Estimates from a network trained on simulations for known or invented materials (not simulated directly)

TmNb3MoS8 in P63/mmc, S vacancy; ML-DD-RSH-CAM (remark: further charges may be stable; 4f levels left out); (0/−) defect level above the top of the valence band: 0.90 eV
dolomite-type MgSn(BO<sub>3</sub>)<sub>2</sub>, vanadium on the tin site; ML-HSE06 hybrid DFT (remark: further charges may be stable); (0/−) defect level above the top of the valence band: 3.30 eV
ordered Mg<sub>0.25</sub>Zn<sub>0.75</sub>Se in P-43m, #215, Ir<sub>Mg</sub>; ML-HSE06 hybrid DFT (remark: further charges may be stable); (0/−) defect level above the top of the valence band: 2.18 eV
ordered CdTe<sub>0.25</sub>Se<sub>0.75</sub> in Pmm2, #25, Li<sub>Cd</sub>; ML-DD-RSH-CAM (remark: further charges may be stable); (0/−) defect level above the top of the valence band: 0.10 eV
Lu<sub>2</sub>WO<sub>6</sub> in P2/c, #13, H<sub>i</sub>; ML-HSE06 hybrid DFT (remark: further charges may be stable); (0/−) defect level above the top of the valence band: 4.46 eV
ZnGeAsSb in Cc, Li on Zn's site; ML-DD-RSH-CAM (remark: further charges may be stable); (0/−) defect level above the top of the valence band: 0.00 eV
P2O5 in Pnma, N on O's site; ML-r2SCAN+rVV10 with HSE06 band edges (remark: further charges may be stable); (0/−) defect level above the top of the valence band: 2.26 eV
Na<sub>2</sub>VS<sub>2</sub>(AsS<sub>4</sub>) in P-1, #2, Va<sub>Na</sub>; ML-r2SCAN with HSE06 band edges (remark: further charges may be stable); (0/−) defect level above the top of the valence band: 0.65 eV
ZnAlBS<sub>4</sub> in I-4, #82, V<sub>B</sub>; ML-r2SCAN with HSE06 band edges (remark: further charges may be stable); (0/−) defect level above the top of the valence band: 1.49 eV
AgMgGaTe<sub>3</sub> in Cm, #8, Ag<sub>Mg</sub>; ML-r2SCAN+rVV10 with HSE06 band edges (remark: further charges may be stable); (0/−) defect level above the top of the valence band: 0.08 eV
4M-YSeF, O<sub>F</sub>; ML-HSE06 hybrid DFT (remark: further charges may be stable); (0/−) defect level above the top of the valence band: 0.19 eV
InCuAgGeS<sub>4</sub> in P-1, #2, Ag<sub>In</sub>; ML-r2SCAN with HSE06 band edges (remark: further charges may be stable); (0/−) defect level above the top of the valence band: 0.42 eV
Na<sub>5</sub>Zr<sub>2</sub>F<sub>13</sub> in C2/m, #12, V<sub>F</sub>; ML-r2SCAN with HSE06 band edges (remark: further charges may be stable); (0/−) defect level above the top of the valence band: 8.13 eV
ordered Ga<sub>0.75</sub>Al<sub>0.25</sub>N in I-42m, #121, V<sub>N</sub>; ML-HSE06 hybrid DFT (remark: further charges may be stable); (0/−) defect level above the top of the valence band: 3.57 eV
MgHgCd<sub>2</sub>S<sub>4</sub> in I-42m, #121, Li<sub>Mg</sub>; ML-r2SCAN+rVV10 with HSE06 band edges (remark: further charges may be stable); (0/−) defect level above the top of the valence band: 0.35 eV
HgZn2Se3 in Cc, N on Se's site; ML-HSE06 hybrid DFT (remark: further charges may be stable); (0/−) defect level above the top of the valence band: 0.02 eV
CdAlAsSe in R3m, #160, Fe<sub>Al</sub>; ML-HSE06 hybrid DFT (remark: further charges may be stable); (0/−) defect level above the top of the valence band: 0.97 eV
ordered GeSe<sub>0.875</sub>S<sub>0.125</sub> in P-1, #2, V<sub>S</sub>; ML-HSE06 hybrid DFT (remark: further charges may be stable); (0/−) defect level above the top of the valence band: 0.89 eV
CsZn4As3 in P-1, Si on As's site; ML-r2SCAN with HSE06 band edges (remark: further charges may be stable); (0/−) defect level above the top of the valence band: 0.01 eV
CaCN<sub>2</sub> in R-3m, #166, Fe<sub>Ca</sub>; ML-DD-RSH-CAM (remark: further charges may be stable); (0/−) defect level above the top of the valence band: 4.75 eV
Ba<sub>2</sub>Mg(BO<sub>3</sub>)<sub>2</sub> in R-3m, #166, La<sub>Ba</sub>; ML-HSE06 hybrid DFT (remark: further charges may be stable); (0/−) defect level above the top of the valence band: 5.75 eV
ordered GeTe<sub>0.75</sub>Se<sub>0.25</sub> in R3m, #160, Cl<sub>Te</sub>; ML-r2SCAN+rVV10 with HSE06 band edges (remark: further charges may be stable); (0/−) defect level above the top of the valence band: 0.33 eV
Cs4Mg3H10 in Cmce, Ni on Mg's site; ML-r2SCAN with HSE06 band edges (remark: further charges may be stable); (0/−) defect level above the top of the valence band: 3.20 eV
Na<sub>3</sub>BP<sub>2</sub> in P2<sub>1</sub>/c, #14, Tb<sub>Na</sub>; ML-r2SCAN with HSE06 band edges (remark: further charges may be stable; 4f levels left out); (0/−) defect level above the top of the valence band: 2.30 eV
BaMg<sub>2</sub>Sb<sub>2</sub> in P-3m1, #164, Pd<sub>Mg</sub>; ML-r2SCAN+rVV10 with HSE06 band edges (remark: further charges may be stable); (0/−) defect level above the top of the valence band: 0.49 eV
Y<sub>3</sub>ONS<sub>2</sub> in C2/m, #12, P<sub>S</sub>; ML-DD-RSH-CAM (remark: further charges may be stable); (0/−) defect level above the top of the valence band: 1.67 eV
SrY<sub>2</sub>O<sub>4</sub> in Cmcm, #63, As<sub>Y</sub>; ML-r2SCAN with HSE06 band edges (remark: further charges may be stable); (0/−) defect level above the top of the valence band: 4.19 eV
Ba<sub>3</sub>Te<sub>2</sub>S in I-4m2, #119, S<sub>Te</sub>; ML-HSE06 hybrid DFT (remark: further charges may be stable); (0/−) defect level above the top of the valence band: 2.72 eV
Cu2Al2Te3S in C2, Sb on Te's site; ML-r2SCAN+rVV10 with HSE06 band edges (remark: further charges may be stable); (0/−) defect level above the top of the valence band: 0.53 eV
TeS<sub>3</sub> in P2<sub>1</sub>/m, #11, N<sub>S</sub>; ML-r2SCAN+rVV10 with HSE06 band edges (remark: further charges may be stable); (0/−) defect level above the top of the valence band: 0.36 eV
Na<sub>5</sub>Pr<sub>4</sub>Si<sub>4</sub>O<sub>16</sub>F in I-4, #82, Ga<sub>Si</sub>; ML-r2SCAN with HSE06 band edges (remark: further charges may be stable; 4f levels left out); (0/−) defect level above the top of the valence band: 1.37 eV
Sr<sub>5</sub>Mo<sub>2</sub>N<sub>7</sub> in P-1, #2, Si<sub>N</sub>; ML-HSE06 hybrid DFT (remark: further charges may be stable); (0/−) defect level above the top of the valence band: 0.95 eV